Rough figures, taken from calculations and perturbed at random.

Note on Pt migration by the interstitial mechanism in Si3N4 (P63/m, β-phase, charge 0): migration barrier (along [0 0 1]) with approximate HSE is 0.66 eV.
Using approximate HSE, we find that the migration barrier (in all three dimensions) for diffusion of yttrium-site iron via yttrium vacancies in bixbyite Y$_2$O$_3$ (Ia$\bar{3}$, no. 206, charge state -3, unpaired electrons: 5) is 2.68 eV.
Our approximate r²SCAN estimate of the migration barrier (in all three dimensions) for diffusion of platinum-site tungsten via platinum vacancies in fcc Pt (Fm$\bar{3}$m, no. 225) is 2.66 eV.
Density functional theory with approximate HSE puts the migration barrier (in all three dimensions) for interstitial cobalt diffusion in zinc-blende GaP (F$\bar{4}$3m, no. 216, charge state +1, unpaired electrons: 2) at about 0.94 eV.
Within approximate r²SCAN, the migration barrier (in all three dimensions) for interstitial phosphorus diffusion in rhombohedral AlLaO$_3$ (R$\bar{3}$c, no. 167, charge state -1) (remark: r2SCAN's barrier changed by -0.32 eV from the smaller supercell to the larger, so it may not be converged in the cell's size) comes to about 1.31 eV.
[approximate r²SCAN] The migration barrier (along [1 -1 0]) for diffusion of germanium-site gallium via germanium vacancies in rutile GeO$_2$ (P4$_2$/mnm, no. 136, charge state -5) (remark: The guest and the vacancy have formal charges of one sign, so they may repel, and be kept together only by the definition) is about 2.52 eV.
Result for Al migration by the vacancy mechanism in Ga2O3 (C2/m, β-phase, on Ga's site, paired with a vacancy of Ga, charge -3) (remark: r2SCAN's barrier changed by -0.31 eV from the smaller supercell to the larger, so it may not be converged in the cell's size), approximate r²SCAN level, migration barrier (along [0 1 0]): about 2.18 eV.
The migration barrier (within the (0 0 1) plane) that approximate HSE assigns to interstitial nickel diffusion in rhombohedral YOF (R$\bar{3}$m, no. 166, charge state 0) is about 1.14 eV.
In the approximate r²SCAN description of interstitial arsenic diffusion in hexagonal BN (P6$_3$/mmc, no. 194, charge state +1, unpaired electrons: 2), the migration barrier (within the (0 0 1) plane) is about 0.44 eV.
